Estimated by a model fitted to DFT

α-quartz SiO2 in P3_221, vacancy–Zn complex (V(Si)–Zn(Si)); ML-HSE06; binding energy (positive if they attract) (Fermi level at the conduction band's bottom): -2.85 eV
4H-SiC in P63mc, B on C's site next to F on C's site; estimated HSE06; binding energy (positive if they attract) (B_C(-1) + F_C(+1) → B_C–F_C(0)): 1 eV
α-Al2O3 in R-3c, vacancy–W complex (V(Al)–W(Al)); ML-estimated HSE06; binding energy (positive if they attract) (W_Al(+3) + v_Al(-2) → W_Al–v_Al(+1)): 3.26 eV
hexagonal La2O3 in P-3m1, Ni–vacancy pair moving on the La sublattice, -2 charge state; surrogate r2SCAN; migration barrier: 1.78 eV
diamond cubic Si in Fd-3m, Bi on Si's site next to interstitial vanadium (V, which isn't a vacancy); ML-HSE06; binding energy (positive if they attract) (Bi_Si(+1) + vanadium_i(+1) → Bi_Si–vanadium_i(+2)): -0.15 eV
ZnTe, Mn(i) diffusion, +3 charge state; ML-predicted HSE06; migration barrier: 0.88 eV
diamond (C), Ni–O complex (Ni(i)–O(C)); estimated HSE06; binding energy (positive if they attract) (O_C(+1) + Ni_i(+1) → O_C–Ni_i(+2)): 0.5 eV
HfZrO4 in Pc, Sr on Hf's site next to a vacancy of Zr, an ordered alloy; surrogate HSE06; binding energy (positive if they attract) (Sr_Hf(-2) + v_Zr(-4) → Sr_Hf–v_Zr(-6)): -0.68 eV